Machine-learning estimates, not calculations

compound & symmetry & system & theory & remark & result \\
\hline
monoclinic ZrO2 & - & Ga_Zr-O_Zr complex & ML-estimated HSE06 & shallow levels aren't counted & transition level above valence band (+1/0) 1.29 eV \\
monoclinic HfO2 & - & vacancy on the Hf sublattice and La substituting for Hf side by side & estimated HSE06 & shallow levels aren't counted & ε(-3/-5) − E_V 2.56 eV \\
diamond cubic Si & Fd-3m & Pt at a Si site next to a N_i interstitial & estimated HSE06 & shallow levels aren't counted & ε(0/-1) above the valence band maximum 0.69 eV \\
4H-SiC & - & In at a site normally held by Si as a nearest neighbour of Ti substituting for Si & ML-predicted HSE06 & shallow levels aren't counted & thermodynamic 0/-1 level above the valence band 0.33 eV \\
wurtzite AlN & - & Fe_Al-O_N complex & ML-estimated HSE06 & shallow levels aren't counted & +1/0 level, VBM-referenced 2.34 eV \\
α-Al2O3 & R-3c & Sr on Al's site next to interstitial F & estimated HSE06 & shallow levels aren't counted & 0/-1 level, VBM-referenced 1.58 eV \\
HfZrO4 & Pc & W replacing a Hf atom next to interstitial Fe, an ordered alloy & ML-estimated HSE06 & shallow levels aren't counted & energy of the +5/+4 transition above the valence band top 1.37 eV \\
β-Ga2O3 & C2/m & O_i defect as a nearest neighbour of Mo substituting for Ga & ML-estimated HSE06 & shallow levels aren't counted & +1/0 charge-state transition energy above the VBM 2.63 eV \\